Rough figures, taken from calculations and perturbed at random.

Based on approximate r²SCAN+rVV10, the work of separation for Fddd TiSi2(111) on Fddd RuGa2(111) (remark: this method failed a lab check: work of separation) is estimated at 3.46 J/m².
Note that the approximate HSE transition level above valence band (0/-2) for As on Si's site next to F on O's site in α-quartz SiO2 (P3221) is about 7.2 eV.
With approximate r²SCAN, the upper bound on the migration barrier (in all three dimensions) for Cu diffusing interstitially in zirconium(IV) silicate (I41/amd, zircon-type, q = +2, unpaired electrons: 1) is 2.30 eV.
Within approximate r²SCAN, the metastable transition level above valence band (0/-1) for Sr on the Hf site in hafnium zirconate (Pc, ordered mixed crystal) comes to 0.87 eV.
Approximate HSE puts the metastable transition level below conduction band (-2/-3) for Si on Hf's site next to a vacancy of O in monoclinic HfO2 (P21/c) at about 0.53 eV.
For reference, the approximate r²SCAN+rVV10 with HSE06 band edges electron barrier from the lower sheet into the upper for a HfSeS/MoSSe heterobilayer is -1.19 eV.
Q: What is the approximate HSE binding energy (positive if they attract) (between neutral defects) for a vacancy of S next to a vacancy of S in 2H-WS2 (P63/mmc)? A: about 0.17 eV.
The metastable transition level below conduction band (-1/-2) for an O vacancy next to Y on the Hf site in hafnium zirconate (Pc, ordered mixed crystal), according to approximate HSE, is about -0.16 eV.
The transition level below conduction band (+1/0) obtained with approximate HSE for a Si-on-N antisite next to B on the Si site in beta-trisilicon tetranitride (P63/m) (remark: B_Si–Si_N(0) can rearrange into a lower defect; B_Si–Si_N can rearrange into a lower defect) is about 3.95 eV.
The value we adopt for the approximate HSE binding energy (positive if they attract) (Fermi level at mid-gap) of N on As's site next to a vacancy of Ga in zinc-blende GaAs (F-43m) (remark: v_Ga can rearrange into a lower defect) is about 0.45 eV.
For the transition level above valence band (0/-1) for a N-on-O antisite next to Al on the Si site in sinoite (disilicon dinitride oxide), the approximate HSE value is about 1.52 eV.
What does approximate HSE give for the metastable transition level below conduction band (0/-1) of Al on the Ge site next to Al on the Ge site in α-quartz germanium(IV) oxide (P3121) (remark: the host may rearrange around Al_Ge–Al_Ge(0))? 4.35 eV.
For a system consisting of diffusion of O-site C via O vacancies in lanthanum sesquioxide (P-3m1, hexagonal, q = 0), the approximate r²SCAN migration barrier (within the (0 0 1) plane) is 1.0 eV.
Property: migration barrier (within the (-1 0 2) plane); system: In migration by the interstitial mechanism in ZrO2 (P21/c, monoclinic, charge +3); approximate HSE value: about 2.60 eV.
The predicted binding energy (positive if they attract) (between neutral defects) for interstitial C next to substitutional As in elemental silicon-I, using approximate HSE, is 0.94 eV.
Within approximate HSE, the segregation energy (from the interior of Si0.75Ge0.25) for substitutional Mg on Ge or Si sites at the Si0.75Ge0.25/Si(001) interface (1.69×10¹⁴ cm⁻²) (remark: the alloy is an ordered stand-in) comes to about 0.01 eV.
Approximate r²SCAN+rVV10 unrelaxed work of separation for the ML Bi2Se3/Cr(100) interface (remark: the sheet didn't stay whole): 5.3 J/m².
Property: binding energy (positive if they attract) (As_N(0) + Mn_Ga(+2) → As_N–Mn_Ga(+2)); system: Mn on the Ga site next to As on the N site in wurtzite gallium mononitride; approximate HSE value: about 1.33 eV.
